an ML model of a dielectric-dependent hybrid with spin–orbit coupling gives the BaHfxGe1−xO3 (x = 0.75)/Sr0.5Pb0.5Sn0.75Ti0.25O3 interface, strained to AgSbO3 (001) (remark: this method failed a lab check) a conduction-band edge of Sr0.5Pb0.5Sn0.75Ti0.25O3 above that of BaHf0.75Ge0.25O3 of -0.97 eV. ML-r²SCAN+U gives AcCoSbO6 in C2 an effective mass of a hole (m*h) of 4.9 m0. ML-r²SCAN+U gives Ba2Nd3MnCu3MoO12 in No. 2 a me* of 2.01 m0. ML-r²SCAN+U gives a neutral V vacancy in LiMn3VSi2O12 in C2/c (V-rich) a formation energy of 10.47 eV. ML-DFT (PBEsol) predicts that Pu2ZrN3 in No. 164 has a bulk resistivity at room temperature of 64 μΩ cm. ML-r²SCAN with HSE06 band edges predicts that Ti3AlC2 on Si(001), with segregated Au (remark: this method failed a lab check) has a ΦBn of 0.41 eV. ML-r²SCAN+rVV10 gives amorphous In-Nb-O (cation ratio In:Nb = 68:32) (remark: a learned potential made the glass) a modulus of elasticity of 97 GPa. ML-r²SCAN+rVV10 gives a neutral As vacancy (V_As) in In2YAs3 in No. 119 (As-rich) a formation energy of 1.98 eV.